Estimated by a model fitted to DFT

compound  method  remark  W_sep [J m-2]
BaMoO3(100)/MoB2(10-14)  ML-estimated r²SCAN+rVV10  -  2.15
ZrO2-terminated BaZrO3(001)/Ce(111) interface  ML-estimated r²SCAN+rVV10  this method failed a lab check: a work of adhesion's change between two substrates  1.58
I4/mmm Sr4As2O(101) on P-3m1 CaCd2Sb2(10-11)  ML-estimated r²SCAN+rVV10  -  1.21
I4/mcm Ni2B(110) on Pnma Ca2GeO4(101)  ML-estimated r²SCAN+rVV10  this method failed a lab check: work of separation  1.22